Estimates from a network trained on simulations (not first-principles results).

We ran ML-r²SCAN on GeBeO3 (space group P63/m) and found that its mean lattice thermal conductivity with one isotope of each element at 300 K by the Boltzmann equation in r2SCAN is 15.2 W/(m K). When GeO₈Pd₃ (space group Pm, monoclinic) is calculated with ML-r²SCAN, the mean lattice thermal conductivity with one isotope of each element at 300 K by the Boltzmann equation in r2SCAN is 43 W/(m K). When CuS₄Se (space group P1̄, triclinic) (at a temperature of 300 K) is calculated with ML-r²SCAN, the isotopically pure lattice thermal conductivity is 1.66 W/(m K). When Cu₂GeSe₇Te₂ (space group P1̄, triclinic) (at a temperature of 300 K) is calculated with ML-r2SCAN+rVV10, the isotopically pure lattice thermal conductivity is 0.98 W/(m K). When B₂Ba₃N₄ (space group C2/c, monoclinic) (at a temperature of 300 K) is calculated with ML-r²SCAN, the isotopically pure lattice thermal conductivity is 1.10 W/(m K). When As₁₂Be₁₇P₄Zn₇ (space group P2₁, monoclinic) (temperature: 300) is calculated with ML-r²SCAN, the mean lattice thermal conductivity with one isotope of each element at 300 K by the Boltzmann equation in r2SCAN is 4.3 W/(m K). We ran ML-r2SCAN+U on CoInLaO₅ (space group P1̄, triclinic) (at a temperature of 300 K) and found that its isotopically pure lattice thermal conductivity is 4.7 W/(m K). When Ga₇InP₄Sb₄ (space group P1, triclinic) is calculated with ML-r²SCAN, the mean lattice thermal conductivity with one isotope of each element at 300 K by the Boltzmann equation in r2SCAN is 17.5 W/(m K). We ran ML-r²SCAN on Ti2Ni2GaSb (space group I-42d) (at 300 K) and found that its isotopically pure lattice thermal conductivity is 14.4 W/(m K). When O₆SY₂ (space group C2/c, monoclinic) is calculated with ML-r²SCAN, the mean lattice thermal conductivity with one isotope of each element at 300 K by the Boltzmann equation in r2SCAN is 3.9 W/(m K). We ran ML-r²SCAN on Dy₂S₅Sn (space group Pbam, orthorhombic) (at a temperature of 300 K) and found that its isotopically pure lattice thermal conductivity is 3.8 W/(m K). When Ge6Cd3Sb4S12 (space group R3) (temperature: 300) is calculated with ML-r²SCAN, the mean lattice thermal conductivity with one isotope of each element at 300 K by the Boltzmann equation in r2SCAN is 1.19 W/(m K).